Estimates, from a fitted model

Columns: ML-estimated elastic constant c11 [gigapascals]; ML-estimated volume per atom [Å³]
ErHgBr₄ = 34.2 32
Sm4Ti3S6O6 = 194 16.5
Sn₃O = 89 23
Ti₀.₇₁Nb₀.₂₉ = 151 17.7
Cs₃RbSr₃Cl₁₀ = 43.7 35
LiI₂Hg = 21.6 33
F₂ = 6.3 15.2
In₆Cu₇H₂O₁₇ = 218 11.2